Surrogate-model predictions for real and hypothetical materials.

Task: estimate the ML-r2SCAN+U and HSE06 result for CaMg₃Mo₇NbO₃₀W (Pc).
Answer: static permittivity 9.6

Task: estimate the ML-DFT-r2SCAN result for MgMoNaO₆Sc (P2₁).
Answer: static permittivity 20.4